Wherever a method is named below, the value is a machine-learned estimate of what it would give, not a calculation or measurement. Some random noise has been added.

The segregation energy per atom (most stable interface position minus a position inside the semiconductor) obtained with ML-r2SCAN for Te on the Si sublattice at the interface of Si(001) with an overlayer of amorphous Y2O3 (remark: an idealized interface; a learned potential made the glass) is -0.2 eV.
Based on ML-HSE06, the defect-pair binding energy (all species neutral, positive for attraction) for Al occupying one Ca site and one Li atom in an interstitial position in adjacent positions in the CaF2 (Fm-3m) lattice is estimated at 1.7 eV.
Q: What is the ML-HSE06 pairwise binding energy for a pair of adjacent defects in zinc-blende BAs comprising the V_B defect and vanadium substituting for B (remark: all defects neutral)? A: about 1.98 eV.
ML-HSE06 predicts the neutral-pair binding energy (positive when the pair is more stable than its separate neutral parts) for substitutional Ga on the Si site and the Au_i defect side by side in SiGe, ordered as zinc blende (the real alloy is random) to be 1.0 eV.
In ML-r2SCAN, the minimum segregation energy (interface minus semiconductor interior, at the most favourable site) associated with an interstitial Ni atom located at the Si(111)/Sn boundary (remark: an idealized interface) is -0.78 eV.
